These calculated values have been blurred a little, so none is exact

sinoite (disilicon dinitride oxide), Si-site P complexed with the H interstitial (P_Si–H_i) by approximate DFT-HSE06 (remark: some electrons of P_Si–H_i(-4) may be the host's own; P_Si–H_i(-4) may not be converged; the host may rearrange around P_Si–H_i(-4)) => (2−/4−) charge transition level below the CBM 0.2 eV